Estimated by a model fitted to DFT

{"compound": "Sn(110) [I4₁/amd] with a MgPd(110) [Pm3̄m] overlayer", "method": "ML-predicted r2SCAN+rVV10", "separation work [J m-2]": 1.82}